crystal, space group, functional, E_coh [eV atom⁻¹]
TiVMnP, F-43m, ML-r2SCAN, 4.6
Hf5Ga3B, P63/mcm, ML-r2SCAN, 5.8
In2Ge4Te8Pb, P21, ML-r²SCAN+rVV10, 3.2
CeO3PbTl, No. 44, ML-r2SCAN, 5.0
Gd2MgO6Os, No. 14, ML-r2SCAN, 6.3
Al3BaClF12, No. 139, ML-r2SCAN, 5.0
Cu2Ga8Ni11Si2Ta, No. 38, ML-r2SCAN, 4.5
BaIn11, No. 141, ML-r2SCAN, 2.5
ScBe2RuN, P4/mmm, ML-r2SCAN, 5.3
As4Cl2O12Zn3, No. 2, ML-r²SCAN+rVV10, 4.0
As2Cu5O12, No. 12, ML-r2SCAN, 4.0
MnRuY2, No. 123, ML-r2SCAN, 4.6
Ba2AsI, R-3m, ML-r2SCAN, 3.8
Y2Pd6H, Fm-3m, ML-r2SCAN, 4.7
Cu6In5Sr3, No. 71, ML-r2SCAN, 3.1
O4PbW, No. 88, ML-r²SCAN+rVV10, 5.9